Learned estimates of DFT results:

monoclinic Ba<sub>3</sub>ZnGe<sub>2</sub> (P2<sub>1</sub>/c, No. 14), (10-1) slab / ML-RPBE / RPBE ΔE<sub>ads</sub>(*C): 3.22 eV